Surrogate-model predictions

1. Pm-3m NiAl(110) on Pnma GdScO3(100): ML-predicted r²SCAN+rVV10 (remark: this method failed a lab check: work of separation) separation work 1.5 J/m²